Al3Pd10Sb7Zr9 (space group I-42d, #122); ML-r2SCAN; valence-band hole effective mass 1.51 m_0
C8H9F8N4NiS (space group C2/c, #15); ML-r²SCAN+rVV10; bulk modulus 20.7 GPa
trigonal CaMg2Sb2 (10-11) on a tetragonal AgAlSe2 (101) substrate; ML-r²SCAN+rVV10 with HSE06 band edges; valence band offset Ev(film) − Ev(substrate) 1.40 eV
TiFe/diamond (100) metal-semiconductor junction; ML-r²SCAN with HSE06 band edges (remark: this method failed a lab check); n-SBH 3.96 eV
BaCdO7V2 (space group Pnma, #62); ML-r2SCAN; bulk modulus 58 GPa
amorphous Zr75Ti25 oxide; ML-r²SCAN+rVV10 (remark: a learned potential made the glass); mass per unit volume 5.17 g cm⁻³
LiPF6·3H2O (space group P6_3mc, #186); ML-r²SCAN+rVV10; CBM effective mass 0.67 m_0
Be2Fe2GeSO8 (space group R3); ML-r²SCAN+U; elastic shear modulus 46.9 GPa